Estimated by a model fitted to DFT

Within ML-r2SCAN+rVV10, F-43m CdTe(111)B on Imm2 SrSi6N8(010) is found to have a W_sep of 0.7 J/m^2.
an I4/mmm NbGa3(001)/Pnma Ir2Si(001) stack was studied in ML-r2SCAN+rVV10, where its W_sep equals 3.5 J/m^2.
Within ML-r2SCAN+rVV10, a Pm-3m SrMg(110)/P4/mbm Nb3Si2(100) stack is found to have a W_sep of 2.21 J/m^2.
a P4/mmm NbIr(110)/I41/amd WB(001) stack was studied in ML-r2SCAN+rVV10, where its W_sep equals 5.33 J/m^2.
a P63mc CdS(0001)A/P-3m1 CaZn2P2(0001) stack was studied in ML-r2SCAN+rVV10, where its W_sep equals 0.75 J/m^2.
Within ML-r2SCAN+rVV10, Pm-3m TiRu(100) on P63/mmc Co(0001) is found to have a W_sep of 4.66 J/m^2.
Within ML-r2SCAN+rVV10, a film of Nb(110) on KTaO3(110) (cubic perovskite structure) (remark: this method failed a lab check: a work of adhesion's change between two substrates) is found to have a W_sep of 1.8 J/m^2.
P-3m1 PdTe2(0001) on C2/m TaSb2(001) was studied in ML-r2SCAN+rVV10, where its W_sep equals 1.93 J/m^2.
a P63/mmc AuSn(10-11)/Fd-3m Y2Ti2O7(110) stack was studied in ML-r2SCAN+rVV10 (remark: this method failed a lab check: work of separation), where its W_sep equals 0.7 J/m^2.
an I4/mcm Mo5Si3(110)/R-3m LiPb(01-12) stack was studied in ML-r2SCAN+rVV10, where its W_sep equals 1.98 J/m^2.
a Pm-3m LaZn(110)/I4/mmm Gd2BiO2(001) stack was studied in ML-r2SCAN+rVV10, where its W_sep equals 2.15 J/m^2.
Within ML-r2SCAN+rVV10, an I41/amd Mo2N(100)/Fm-3m Ca(110) stack is found to have a W_sep of 1.72 J/m^2.
Within ML-r2SCAN+rVV10, a film of Al(001) on TaSi2(10−11) (C40 structure) (remark: this method has passed no lab check, and failed one on pairs that react) is found to have a W_sep of 2.63 J/m^2.
Within ML-r2SCAN+rVV10, a Fm-3m Rh(111)/Pm-3m ZrIr3(100) stack is found to have a W_sep of 5.35 J/m^2.
a Cmcm YGe3(010)/P63/mmc Co(10-10) stack was studied in ML-r2SCAN+rVV10, where its W_sep equals 3.82 J/m^2.
Within ML-r2SCAN+rVV10, an I4/mmm VNi3(112)/I41/amd Sn(110) stack is found to have a W_sep of 2.8 J/m^2.
a P63/mmc Ti2AlC(0001)/Cmce KO(111) stack was studied in ML-r2SCAN+rVV10 (remark: this method failed a lab check: work of separation), where its W_sep equals 0.44 J/m^2.
a P4/mmm TaRu(101)/I4/mmm Y2BiO2(101) stack was studied in ML-r2SCAN+rVV10, where its W_sep equals 2.26 J/m^2.
Within ML-r2SCAN+rVV10, a Pm-3m TiRu(111)/Fd-3m HfW2(100) stack is found to have a W_sep of 5.11 J/m^2.
Within ML-r2SCAN+rVV10, a P63/m Nb3Se4(11-20)/Pm-3m LaSn3(111) stack is found to have a W_sep of 0.91 J/m^2.
Within ML-r2SCAN+rVV10, a P4/mmm K2PdCl4(100)/Cmcm AgCuS(100) stack is found to have a W_sep of 0.26 J/m^2.
Within ML-r2SCAN+rVV10, Sr(001) on NiGe(210) (MnP structure) (remark: this method has passed no lab check, and failed one on pairs that react) is found to have a W_sep of 2.05 J/m^2.
Within ML-r2SCAN+rVV10, a Pm-3m VIr3(110)/I4/mmm NbPd3(001) stack is found to have a W_sep of 5.8 J/m^2.
Within ML-r2SCAN+rVV10, a Fm-3m Co2MnSi(110)/P63/mmc Nb4AlC3(0001) stack is found to have a W_sep of 4.54 J/m^2.